At the ML-r²SCAN level, orthorhombic Ag3Mg in Pmc21 shows a resistivity at 300 K of 3.70 μΩ cm. According to ML-r²SCAN, orthorhombic Tm2Al3 in Cmcm has a resistivity at 300 K of 40.3 μΩ cm. At the ML-r²SCAN level, PrZn5Au4 in Cmmm shows a resistivity at 300 K of 24.5 μΩ cm. At the ML-r²SCAN level, tetragonal RhAgIn2 in P4/mmm shows a resistivity at 300 K of 12.2 μΩ cm. According to ML-r²SCAN, tetragonal Pt5BaP in P4/mmm has a resistivity at 300 K of 32.1 μΩ cm. At the ML-GGA-PBEsol level, tetragonal GeTi4N5 in I4/m shows a resistivity at 300 K of 33.1 μΩ cm. According to ML-r²SCAN, orthorhombic Sm3Cu4Sn2Ge2 in Immm has a resistivity at 300 K of 22.1 μΩ cm. According to ML-r²SCAN, trigonal Ti7Mn8Al12Mo2 in P3m1 has a resistivity at 300 K of 113 μΩ cm. According to ML-PBEsol+SOC, monoclinic Th5Fe10B6P4C5 in Cm has a resistivity at 300 K of 110 μΩ cm. According to ML-GGA-PBEsol, monoclinic Cu3ZnN in P21 has a resistivity at 300 K of 27.3 μΩ cm. At the ML-r²SCAN level, monoclinic Fe3NiP4 in Pm shows a resistivity at 300 K of 42.6 μΩ cm. At the ML-r²SCAN level, tetragonal Sm2Al5Ga5Co2 in P4/mmm shows a resistivity at 300 K of 24.2 μΩ cm. At the ML-r²SCAN level, trigonal Na3Bi4Te8 in P-3m1 shows a resistivity at 300 K of 152 μΩ cm. According to ML-GGA-PBEsol, orthorhombic Ce4As3Se in Cmmm has a resistivity at 300 K of 30.7 μΩ cm. According to ML-GGA-PBEsol, cubic CuAu2Zn in Fm-3m has a resistivity at 300 K of 5.8 μΩ cm. According to ML-GGA-PBEsol, LiZr3C4 in P42/m has a resistivity at 300 K of 27.8 μΩ cm.